Values estimated by a neural network for known or invented materials (not calculations)

Task: estimate the ML-r²SCAN result for the dinickel boride–AlGaN2(10-10) interface.
Answer: interfacial energy 2.0 J/m2

Q: What does ML-r²SCAN give for niobium monocarbide (#225)?
A: The ħω_p (r²SCAN) is 7.7 eV.

Q: What does ML-HSE06, on the structure from r2SCAN+U give for Bi3Cu5Ga2O15 (#62)?
A: The high-frequency dielectric constant is 6.9.

Q: What does ML-r2SCAN+rVV10 give for 1L-MoSSe (Se side down) in contact with ruthenium(0001)?
A: The rigid work of separation is 1.4 J/m2.

Task: estimate the ML-r²SCAN result for PtHgMgS4 (#74).
Answer: hole effective mass 1.0 m_0

Q: What does ML-r2SCAN with HSE06's shift give for melt-quenched amorphous 60.2Y2O3–30.5SiO2–9.3Ta2O5 (mol%) (remark: a learned potential made the glass; this method failed a lab check)?
A: The predicted Tauc-plot optical bandgap is 5.4 eV.

Q: What does ML-r2SCAN+rVV10 with HSE06 band edges give for a cubic palladium diarsenide (100)/cubic hafnium oxide (110) stack (remark: this method failed a lab check)?
A: The electron barrier height is 2.1 eV.

Q: What does ML-r2SCAN+rVV10 give for SnZnAsP (#160) (at 300 K)?
A: The isotopically pure lattice thermal conductivity is 22 W/(m K).

Task: estimate the ML-HSE result for Ba2HF3 (#224).
Answer: high-frequency dielectric constant 2.5

Q: What does ML-r²SCAN give for lanthana (#206)?
A: The hole effective mass is 5 m_0.

Task: estimate the ML-GGA-PBEsol result for SrTiSi2Ni4Sn3 (#1).
Answer: predicted band gap 0.0 eV

Q: What does ML-r²SCAN give for the (110) surface plane of ZnSr2N2 (#139)?
A: The E_vac − E_VBM is 3.3 eV.

Task: estimate the ML-r2SCAN with HSE06's shift result for melt-quenched amorphous 32.1La2O3–47.3SiO2–20.6B2O3 (mol%) (remark: a learned potential made the glass; this method failed a lab check).
Answer: predicted Tauc-plot optical bandgap 6.3 eV

Task: estimate the ML-r2SCAN with HSE06's shift result for melt-quenched amorphous Si0.91Sr0.09O0.877N0.689 (remark: a learned potential made the glass; this method failed a lab check).
Answer: predicted Tauc-plot optical bandgap 5.2 eV

Q: What does ML-r²SCAN give for the TaPd3–boron phosphide (001) interface?
A: The interfacial energy is 1.2 J/m2.

Task: estimate the ML-r²SCAN result for Sr2Sb7Br (#198).
Answer: high-frequency dielectric constant 11

Q: What does ML-r²SCAN give for the magnesium–aluminum anti-site defect pair in Ga2Mg3Al2 (#65) (charge: 0)?
A: The formation energy of a pair of neighbouring anti-site defects is 0.3 eV.

Task: estimate the ML-r2SCAN and r2SCAN+rVV10 result for CsInPo6Au2 (P21/c).
Answer: total (electronic + ionic) dielectric constant 21

Q: What does ML-HSE give for Sb3O2S2 (#131)?
A: The predicted band gap is 0.0 eV.

Task: estimate the ML-r2SCAN+rVV10 result for ScHgHCF2 (#12) (at 300 K).
Answer: isotopically pure lattice thermal conductivity 4 W/(m K)

Task: estimate the ML-r²SCAN result for Ta8InN4 (C2/m).
Answer: predicted band gap 0.0 eV

Task: estimate the ML-r2SCAN with HSE06's shift result for melt-quenched amorphous Te22Ag19S59 (remark: a learned potential made the glass; this method failed a lab check).
Answer: predicted Tauc-plot optical bandgap 0.9 eV

Q: What does ML-r²SCAN give for Ge3Zn3O (#227)?
A: The ΔEf is -0.3 eV atom⁻¹.

Task: estimate the ML-r2SCAN+rVV10 result for the (100) surface of SrNa2SiTe4 (I-42m).
Answer: surface formation energy 0.3 J/m2